However they are worded, all statements below give machine-learned estimates of the named method's results, not calculations or measurements. Some random noise has been added.

Estimated r2SCAN predicts the segregation energy for an interface between a-Sn0.6Zn0.4O1.6 and Si(001) containing an extra Zn atom between lattice sites (remark: an idealized interface; a learned potential made the glass) to be -2.1 eV.
The estimated HSE06 prediction for the E$_{bind}$ (neutral pair from neutral constituents, positive means attraction) of a complex of interstitial nitrogen and platinum replacing germanium in zinc-blende Si$_{0.5}$Ge$_{0.5}$ (chemically ordered alloy) is 0.87 eV.
The short answer is that the estimated HSE06 association energy (> 0 is attractive) for neutral pair from neutral constituents for Nb on Si's site next to vanadium on Ge's site in zinc-blende SiGe (F-43m, an ordered alloy) is about 1.36 eV.
According to estimated r2SCAN, the segregation energy (minimum dopant energy over interface sites minus its energy within the semiconductor) for an extra Ti atom between lattice sites at the interface of Si(111) with an overlayer of ScNiSi (remark: an idealized interface) equals -0.2 eV.
If estimated r2SCAN is used for one Mg atom in place of a host Si atom at the buried interface of Ni2Ge-covered Si(110) (remark: an idealized interface), the resulting energy of segregation (dopant at the optimal interface site minus dopant in the semiconductor) is about -2.9 eV.
Estimated r2SCAN predicts the segregation energy per atom (most stable interface position minus a position inside the semiconductor) for Se at a site normally held by Ge where Ir meets Ge(001) (remark: an idealized interface) to be -2.0 eV.
With exchange and correlation described by estimated r2SCAN, the dopant segregation energy (best interface site relative to the semiconductor interior, negative if the interface is preferred) for Yb (fcc) on Ge(111) with a substitutional Be atom at the interface (remark: an idealized interface) is -0.48 eV.
Within estimated HSE06, the binding energy (positive if they attract) (between neutral defects) for the complex formed by a Cd-for-B substitution and a Sb-for-As substitution in zinc blende BAs comes to -0.1 eV.
The Eb (neutral defects, positive if bound) for W_Si-Ba_Si in zinc-blende Si0.5Ge0.5 (ordered alloy structure), according to estimated HSE06, is 1.18 eV.
Using estimated r2SCAN, we find that the work of separation (relaxed, with the impurity staying on whichever surface gives the lower energy) for Tl(0001) in contact with MoSi2(101) across an interface containing Mg at an areal density of 12.7 nm^-2 (remark: not checked against measurements) is 1.0 J m⁻².
Within the estimated r2SCAN approximation, the segregation energy (dopant energy at the best interface site minus that inside the semiconductor) for Li at an interstitial site at the interface of Ge(110) with an overlayer of NbSi2 (remark: an idealized interface) takes the value -1.3 eV.
In this work, the dopant segregation energy for the F interstitial at the interface between Ti3Cu4 and Ge(001) (remark: an idealized interface) at the estimated r2SCAN level is -1.9 eV.
Entry for the In–vacancy complex (In_Si–V_Ge) in zinc-blende Si0.5Ge0.5 (F-43m, chemically ordered alloy): estimated HSE06 association energy (neutral defects, positive = bound) = about 1.6 eV.
